* amorphous SiAlCaO$_x$N$_y$ (Si:Al:Ca = 83:14:3, O:N = 51:49): ML-r2SCAN+rVV10 (remark: a learned potential made the glass) mass density 2.80 g/cm³
* hexagonal vanadium phosphide (10-10) grown on orthorhombic titanium digermanide (001): ML-r2SCAN+rVV10 (remark: this method failed a lab check) separation work 2.44 J/m2